Machine-learning estimates:

We ran ML-HSE06 + spin-orbit coupling on the In0.875Al0.125As0.125P0.875–Hg0.25Zn0.75S0.0625Se0.9375 heterointerface, (001) orientation, at the in-plane lattice constant of GaAs (remark: this method failed a lab check) and found that its hole barrier from the first layer into the second is 0.27 eV.

We ran ML-HSE06 + spin-orbit coupling on the Ga0.5In0.5As–InP0.3125As0.6875 heterointerface, (001) orientation, at the in-plane lattice constant of GaAs (remark: this method failed a lab check) and found that its hole barrier from the first layer into the second is 0.00 eV.

We ran ML-HSE06 + spin-orbit coupling on the InSb–Hg0.375Zn0.125Cd0.5S0.5Se0.5 heterointerface, (001) orientation, at the in-plane lattice constant of In0.75Ga0.25As (remark: this method failed a lab check) and found that its hole barrier from the first layer into the second is 1.69 eV.

When the Mg0.0625Cd0.9375Te–MgTe heterointerface, (001) orientation, at the in-plane lattice constant of CdTe is calculated with ML-HSE06 + spin-orbit coupling (remark: this method failed a lab check), the hole barrier from the first layer into the second is 0.62 eV.

We ran ML-HSE06 + spin-orbit coupling on ZnSe/In0.625Ga0.375As0.5625P0.4375 on Si0.1875Ge0.8125(001) (remark: this method failed a lab check) and found that its hole barrier from the first layer into the second is -0.85 eV.

When MgS0.3125Te0.6875/GaAs on GaSb(001) is calculated with ML-HSE06 + spin-orbit coupling (remark: this method failed a lab check), the hole barrier from the first layer into the second is -1.08 eV.

We ran ML-HSE06 + spin-orbit coupling on the In0.625Al0.25Ga0.125As–InAs heterointerface, (110) orientation, at the in-plane lattice constant of InAs (remark: this method failed a lab check) and found that its hole barrier from the first layer into the second is -0.03 eV.

When the Ga0.1875In0.8125As–AlSb heterointerface, (001) orientation, at the in-plane lattice constant of In0.4375Ga0.5625Sb is calculated with ML-HSE06 + spin-orbit coupling (remark: this method failed a lab check), the hole barrier from the first layer into the second is 0.03 eV.

When the Zn0.875Cd0.125O–GaN heterointerface, (0001) orientation, at the in-plane lattice constant of ZnO is calculated with ML-HSE06 + spin-orbit coupling (remark: this method failed a lab check), the hole barrier from the first layer into the second is 0.12 eV.

We ran ML-HSE06 + spin-orbit coupling on the GaSb0.75P0.25–Ga0.6875In0.3125P heterointerface, (001) orientation, at the in-plane lattice constant of GaAs (remark: this method failed a lab check) and found that its hole barrier from the first layer into the second is 1.22 eV.

When the Mg0.4375Zn0.5625S–Ga0.8125Al0.1875P heterointerface, (110) orientation, at the in-plane lattice constant of Zn0.875Mg0.125S is calculated with ML-HSE06 + spin-orbit coupling (remark: this method failed a lab check), the hole barrier from the first layer into the second is -1.51 eV.

We ran ML-HSE06 + spin-orbit coupling on the Ge0.59375Si0.40625–Ge0.5625Si0.4375 heterointerface, (001) orientation, at the in-plane lattice constant of Ge0.96875Sn0.03125 (remark: this method failed a lab check) and found that its hole barrier from the first layer into the second is 0.02 eV.